Provenance: each value below was estimated by a machine-learned model emulating the named method, and none was calculated or measured. Some random noise has been added.

The ML-estimated r2SCAN result for the interfacial segregation energy (energy at the preferred interface site, taking the semiconductor interior as zero) of Sb on a host lattice site where amorphous Y2O3 meets Si(001) (remark: an idealized interface; a learned potential made the glass) is -0.4 eV.
In this work, the defect-pair binding energy for the 1NN complex of Cd occupying one W site with substitutional Pd on the W site in monolayer WS2 (remark: all defects neutral) at the ML-estimated HSE06 level is 0.97 eV.
Evaluating the best-site segregation energy (interface minus semiconductor interior) for an interstitial Pd atom at the junction of NiZn and Si(001) (remark: an idealized interface) with ML-estimated r2SCAN gives about -1.3 eV.
Density functional theory with ML-estimated r2SCAN puts the segregation energy for substitutional Te on the Si site at the interface that Si(001) forms with Hf2Pd (remark: an idealized interface) at about -2.3 eV.
The entry for the Cu(111)/N-ended tungsten carbide-type TaN(10-12) junction incorporating F at a coverage of 0.50 ML (remark: this method has passed no lab check, and failed one on pairs that react) records the ML-estimated r2SCAN+rVV10 relaxed work of separation (impurity left on the energetically preferred surface) as about 0.35 J/m².
According to ML-estimated r2SCAN, the interfacial segregation energy for an extra Pd atom between lattice sites at an interface site in the ScB12/Si(001) stack (remark: an idealized interface) equals about -2.1 eV.
Within ML-estimated HSE06, the pair binding strength (energy by which the neutral pair lies below its separate neutral constituents) for a pair of adjacent defects in Y2O3 (Ia-3) comprising a single Au interstitial and Ge occupying one Y site comes to 4.2 eV.
With the ML-estimated HSE06 functional, the neutral-interstitial binding energy for Ge containing an interstitial N atom attached to the dopant-decorated vacancy Se4V works out to 1.4 eV.
We consider the 1NN complex of one Cu atom in place of a host Ge atom with the Zr interstitial in SiGe (remark: all defects neutral), for which the ML-estimated HSE06 pairwise binding energy is 2.50 eV.
With exchange and correlation described by ML-estimated r2SCAN+rVV10, the relaxed separation work (lower of the values for leaving the impurity on the film or on the substrate) for the Zn(0001)-on-FeB-type HfSi(111) interface carrying S at 5.2 atoms per nm² (remark: this method has passed no lab check, and failed one on pairs that react) is about 0.8 J/m².
ML-estimated r2SCAN best-site segregation energy for an interstitial C atom at the plane of contact between IrSn and Ge(001) (remark: an idealized interface): -2.1 eV.
The interfacial segregation energy (energy at the preferred interface site, taking the semiconductor interior as zero) obtained with ML-estimated r2SCAN for the Ag interstitial at an interface site in the amorphous Ga2O3/Si(001) stack (remark: an idealized interface; a learned potential made the glass) is -1.8 eV.
Entry for F at an interstitial site and Zr on a host lattice site side by side in germanium: ML-estimated HSE06 association energy (energy released on pairing, with all species neutral) = 1.8 eV.
The table lists the ML-estimated r2SCAN segregation energy (negative when the best interface site is more stable than a site inside the semiconductor) for interstitial H at the buried interface of Nb3Au2 (relaxed from COD 1510447)-covered Ge(111) (remark: an idealized interface) as -1.3 eV.
